Calculated results with some random noise added

compound  case  method  kinetic barrier to long-range diffusion (along [0 0 1]) [eV]
GeO2  Be in interstitial configuration with charge +2, α-quartz  approximate r2SCAN  0.72